{"formula": "monoclinic Gd(SH)S", "sg": "P21/m, No. 11", "case": "vanadium-on-Gd substitution, in the growth environment that most promotes this defect", "xc": "ML-r²SCAN+rVV10 with HSE06 band edges", "remark": "further charges may be stable", "energy of defect formation with the Fermi level at the gap centre [eV]": 1.27}